ML-r²SCAN+U and HSE06 gives Ni3SnO5 (P-1, No. 2) a low-frequency dielectric constant of 10.7.
ML-r2SCAN predicts that AgAlS2 (P3m1) has a low-frequency dielectric constant of 19.4.